Estimates, from a fitted model

Table. ML-estimated volume per atom [Å³ per atom].
Ca2Gd2Sn2O9 | 13.51
Li2P2ZnO7 | 11.22
LaBi3B4S12 | 21.5
F2O3Pb2RbSb | 19.32
VLi4C4O6F (P21/c) | 10.60
Cu2Nd2Si3 | 18.51
SmZn11 | 15.99
Ni2H10C5S2O4 | 10.65
Al0.9In0.1F3 | 11.28
HfCl2.9F0.1 | 27.0
Li2V3H4Se3O16 | 11.52
Na8GeO6 | 14.01
Ag3S11Ta2 | 21.9
Ba2MnI4O17 | 14.98
CoGe2S | 16.02
Ho2TeO2 | 18.84